Wherever a method is named below, the value is a machine-learned estimate of what it would give, not a calculation or measurement. Some random noise has been added.

The ML-estimated r2SCAN prediction for the work of separation of Cr(110) on niobium monoxide-type NbO(110) with Cl at a dose of 1.3e15 cm^-2 between them (remark: not checked against measurements) is about 2.0 J/m².
Based on ML-estimated r2SCAN, the bulk-to-interface segregation energy for the Na_i defect sitting between the TiC film and the Si(111) surface (remark: an idealized interface) is estimated at -1.27 eV.
Based on ML-estimated HSE06, the total cluster binding energy for a vacant site bordered by two Sn and one S in substitutional positions in germanium (remark: all defects neutral) is estimated at 3.4 eV.
ML-estimated HSE06 puts the binding energy (energy released when two neutral defects form a neutral pair) for the B-on-Ge substitution as a nearest neighbour of interstitial Al in germanium at 1.4 eV.
